crystal	space group	method	birefringence Δn at long wavelengths
SrH$_{2}$At	Fmmm, #69	ML-r²SCAN shifted to the HSE06 gap+SOC	0.045
NaLiAg$_{2}$Cl$_{4}$	I$\bar{4}$2m, #121	ML-r²SCAN+rVV10 shifted to the HSE06 gap	0.0144
Ba2AcTaO6	R-3	ML-r²SCAN shifted to the HSE06 gap	0.0192
Rb$_{2}$AgRhBr$_{6}$	P$\bar{3}$m1, #164	ML-r²SCAN+rVV10 shifted to the HSE06 gap	0.030